Approximate values from a learned model for known or invented materials (not calculations):

ML-r2SCAN meta-GGA predicts that the (10-11) surface of Ti2O3F3 [R-3m] has a surface energy of 0.48 J/m².
ML-r2SCAN+rVV10 with HSE06 band edges gives P3121 AlAsO4(0001) on Cmcm InI(010) a valence band offset of AlAsO4 with respect to InI of -4.43 eV.
ML-r2SCAN+U gives the (010) surface of BaBiFeHfO6 [Pmc21] a surface energy of 0.98 J/m².
ML-r2SCAN meta-GGA predicts that Fe71Co15P14 amorphous alloy (remark: a learned potential made the glass) has a formation energy E_f of -0.05 eV atom⁻¹.
ML-r2SCAN and HSE06 gives MgGa2TiO6 [P63mc] a high-frequency dielectric constant ε_∞ of 3.95.
ML-HSE06 + spin-orbit coupling predicts that CdSe/Zn0.625Cd0.375Se0.375Te0.625 on InP(001) (remark: this method failed a lab check) has a valence band offset of CdSe with respect to Zn0.625Cd0.375Se0.375Te0.625 of -0.66 eV.
ML-r2SCAN meta-GGA gives Zr9Ti9Ge7N7O8 [No. 166] an E_f of -2.00 eV atom⁻¹.
ML-r2SCAN meta-GGA gives Ta2O2N [No. 1] a modulus of rigidity of 132 GPa.
ML-HSE06 hybrid DFT gives Ba2La4Sb3N2 [No. 139] a predicted VBM–CBM gap of 0.00 eV.
ML-r2SCAN+rVV10 with HSE06 band edges gives the Zn(10-10)/1L-PtS2 junction (remark: this method failed a lab check) a Schottky barrier height for electrons of 0.78 eV.
an ML model of the study of adsorption in HSE06 (starting from r2SCAN's structures) gives the (11-22) surface of Hf6VBi2 [P-62m] a DFT-HSE06 adsorption energy of atomic oxygen of -3.55 eV.
ML-G0W0 with spin-orbit coupling gives PbZn31S32 [No. 215] a predicted VBM–CBM gap of 2.54 eV.